Machine-learning estimates, not calculations

formula  theory  remark  result
NdGa2(0001)/cubic hafnium oxide (110)  surrogate r2SCAN+rVV10  this method failed a lab check: work of separation  interface separation energy 1.9 J/m2
I4/m Hf5Te4(110) on Pnnm OsAs2(010)  surrogate r2SCAN+rVV10  this method failed a lab check: work of separation  interface separation energy 1.24 J/m2
hexagonal niobium nitride (10-12)/Ni3Sn4(001)  surrogate r2SCAN+rVV10  -  interface separation energy 3.41 J/m2
VNi3(101)/lanthanum bismuthide (100)  surrogate r2SCAN+rVV10  -  interface separation energy 2.5 J/m2
Cmcm TiSi2(021) on Pnma PtGe(001)  surrogate r2SCAN+rVV10  -  interface separation energy 2.23 J/m2
trinickel silicide (111)/hafnium diselenide (0001)  surrogate r2SCAN+rVV10  this method failed a lab check: work of separation  interface separation energy 0.87 J/m2
holmium monotelluride (100)/BaAgP(10-12)  surrogate r2SCAN+rVV10  this method failed a lab check: work of separation  interface separation energy 0.95 J/m2
interface between rhenium(0001) and α-silicon nitride-structured silicon nitride (10−10)  surrogate r2SCAN+rVV10  this method failed its lab check  work of interfacial separation per unit area 2.72 J/m2